Values estimated by a neural network for real and hypothetical materials (not calculations)

Calculations on the GaSb (110)/VPd<sub>3</sub> interface with ML-r²SCAN yield an interface energy of -0.13 J m-2.
Calculations on Mg vacancy diffusion in tetragonal MgAs<sub>2</sub>O<sub>4</sub> in I4<sub>1</sub>/a (ion charge: 2, path: the easiest) with ML-HSE06 on a learned potential's paths yield a migration energy ΔE<sub>m</sub> of 1.10 eV.
Calculations on Ca4Ge3 in I-43d with ML-r2SCAN+rVV10 yield a B<sub>0</sub> of 43.6 GPa.
Calculations on orthorhombic H<sub>3</sub>C<sub>4</sub>N<sub>3</sub> in Pca2<sub>1</sub> with ML-HSE06 yield a high-frequency dielectric constant of 2.81.